{"formula": "amorphous Mg59Sb41 oxynitride with 24% N", "xc": "ML-HSE06 hybrid DFT", "remark": "a learned potential made the glass", "predicted bandgap energy with band tails included [eV]": 3.05}
{"formula": "orthorhombic AsBrF2(010)", "sg": "Pca21", "case": "from the bulk band edges", "xc": "ML-HSE06 hybrid DFT", "ionization potential (IP) [eV]": 7.99}